Formula; Space group; Theory; Formation energy from the elements [eV per atom]
hexagonal Er6IrMg2; P-62m; ML-r²SCAN; -0.3
hexagonal Hf5AgSb3; P63/mcm; ML-PBEsol; -0.5
GeC; P63mc; ML-HSEsol; 0.2
LiMg2Al2GaGeTe6; I-4; ML-r2SCAN+rVV10; -0.6